Calculated results with some random noise added

## HfO2 in P21/c, Ca on interstitial sites carrying total charge +2, monoclinic
approximate HSE06 results
kinetic barrier to long-range diffusion (within the (-1 0 2) plane): 2.11 eV

## HfZrO4 in Pc, single W atom replacing Hf paired with the Si-on-Hf substitution at nearest-neighbour distance, an ordered alloy
approximate HSE06 results
binding energy (positive if they attract) (between neutral defects): 0.17 eV

## wurtzite GaN, Fe on Ga's site next to interstitial N
approximate HSE06 results
+2/+1 level relative to the VBM: 0.33 eV

## 3C-SiC, complex of substitutional nitrogen on the carbon sublattice and nitrogen substituting for carbon
approximate HSE06 results
binding energy (positive if they attract) (N_C(+1) + N_C(+1) → N_C–N_C(+2)): -0.69 eV

## α-Al2O3, Y occupying one Al site in the first coordination shell of a vacant Al site
approximate HSE06 results
remark: the host may rearrange around Y_Al–v_Al(+3); Y_Al–v_Al(+2) can rearrange into a lower defect; the host may rearrange around Y_Al–v_Al(+2); Y_Al–v_Al can rearrange into a lower defect
transition level above valence band (+3/+2): -0.17 eV